Properties predicted by machine learning

With ML-r²SCAN+U, we obtain for orthorhombic Ni2O(GaO3) in Pnma a C44 of 72.1 GPa. With ML-r2SCAN, we obtain for orthorhombic CaCo5Mg6 in Immm a C44 of 39.3 GPa. Calculations on NdOs4Sb12 in Pm with ML-r2SCAN yield a C44 of 57.8 GPa. With ML-r2SCAN, we obtain for orthorhombic La6YMg10Cu4Te3 in Imma a C44 of 25.4 GPa. With ML-r2SCAN, we obtain for cubic Co2ScOsO6 in Fm-3m a C44 of 70.7 GPa. Calculations on hexagonal La3CuTiSe7 in P6_3 with ML-r²SCAN+rVV10 yield a C44 of 29.2 GPa. Calculations on tetragonal Ca2Hf3AlGe2N9 in I-42d with ML-r2SCAN yield a C44 of 76.9 GPa. Calculations on tetragonal Ga2AlAs3 in I-4m2 with ML-r²SCAN+rVV10 yield a C44 of 57.6 GPa.